Estimated by a model fitted to DFT

Compound; Functional; Remark; Separation work [J/m^2]
TiSi2 (001) (Cmcm) on top of BaZnF4 (010); estimated r²SCAN+rVV10; this method failed a lab check: work of separation; 0.5
fcc Co (110) on top of Cs2TeCl6 (111); estimated r²SCAN+rVV10; this method failed a lab check: work of separation; 1.06
Zr9S2 (101) on top of YSi (010); estimated r²SCAN+rVV10; -; 2.19
Na (100) on top of BaF2 (110); estimated r²SCAN+rVV10; this method failed a lab check: work of separation; 0.45
Zr (10-11) on top of CuInSe2 (101); estimated r²SCAN+rVV10; this method failed a lab check: work of separation; 2.83
Fm-3m Ir(110) on Fm-3m GeTe(100); estimated r²SCAN+rVV10; this method failed a lab check: work of separation; 2.97
RbHoS2 (10-11) on top of Rb2HgO2 (101); estimated r²SCAN+rVV10; -; 0.66
Zr (0001) on top of PtTe (0001); estimated r²SCAN+rVV10; -; 2.43